Rough figures, taken from calculations and perturbed at random.

Property: (-/2-) charge transition level above the VBM; system: Hf on the Al site next to Hf on the Al site in wurtzite aluminum nitride (P63mc); approximate r2SCAN value: about 4.8 eV.
The (2+/+) charge transition level above the VBM that approximate PBE0 assigns to a Si-on-N antisite defect next to B on the Si site in beta-silicon nitride (remark: B_Si–Si_N can rearrange into a lower defect) is 1.99 eV.
At the approximate PBE0 level, the (3+/0) charge transition level above the VBM for Zr on the La site next to N on the O site in hexagonal lanthanum oxide is about 2.6 eV.
In the approximate PBE0 description of Sn on In's site next to W on In's site in InGaZnO4 (P2/m, an ordered alloy) (remark: at or just beyond a band edge in HSE06), the (2+/+) charge transition level above the VBM is 3.6 eV.
Approximate PBE0 puts the (2+/+) charge transition level above the VBM for Si on the Sc site next to Mg on the Sc site in cubic scandium oxide (Ia-3) at 1.01 eV.
Note that the approximate r2SCAN (+/0) charge transition level above the VBM for Be on Al's site next to Ge on Al's site in wurtzite AlN (P63mc) is 0.03 eV.
When interstitial F next to Hf on the Zr site in monoclinic zirconia (remark: Hf_Zr–F_i(+1) can rearrange into a lower defect; Hf_Zr–F_i can rearrange into a lower defect) is treated with approximate HSE06, the (+/0) charge transition level above the VBM is about -0.01 eV.
The (-/2-) charge transition level above the VBM obtained with approximate HSE06 for a Ga monovacancy next to Zn on the Ga site in zinc-blende gallium arsenide (F-43m) (remark: the host may rearrange around Zn_Ga–v_Ga(-1); Zn_Ga–v_Ga can rearrange into a lower defect) is 0.45 eV.
System: the N self-interstitial next to B on the Al site in wurtzite aluminum nitride (P63mc); functional: approximate PBE0; (+/0) charge transition level above the VBM: about 1.52 eV.
As for interstitial Cu in monoclinic HfO2 (P21/c), the (3+/2+) charge transition level above the VBM with approximate r2SCAN comes out at -0.35 eV.
Based on approximate HSE06, the (-/3-) charge transition level above the VBM for W on the Hf site in hafnium oxide (HfO2) (Pca21) is estimated at 5.1 eV.
For substitutional Ga next to substitutional Al in diamond-cubic germanium (Fd-3m) (remark: Al_Ge–Ga_Ge(0) may not be converged; Al_Ge–Ga_Ge(-1) may not be converged), the approximate HSE06 (0/-) charge transition level above the VBM is -0.25 eV.
We report the approximate PBE0 (+/0) charge transition level above the VBM for Zn on the Ga site next to N on the O site in beta-gallium oxide (remark: N_O–Zn_Ga(+1) is lower with its parts further apart; N_O–Zn_Ga(+1) has rearranged away from the named sites; the host may rearrange around N_O–Zn_Ga(+1)) as 2.48 eV.
Note that the approximate r2SCAN (2+/+) charge transition level above the VBM for substitutional Se next to substitutional Sb in diamond cubic silicon (Fd-3m) is -0.5 eV.
The approximate r2SCAN (-/2-) charge transition level above the VBM for F on O's site next to Zr on Sc's site in cubic Sc2O3 (Ia-3) is about 5.1 eV.
The table lists the approximate PBE0 (+/0) charge transition level above the VBM for a Be monovacancy next to Li on the Be site in bromellite (beryllium oxide) (remark: Li_Be–v_Be(+1) can rearrange into a lower defect; Li_Be–v_Be can rearrange into a lower defect) as 0.77 eV.
Approximate PBE0 (-/3-) charge transition level above the VBM for Ga on Al's site next to interstitial N in wurtzite AlN (P63mc): about 5.37 eV.
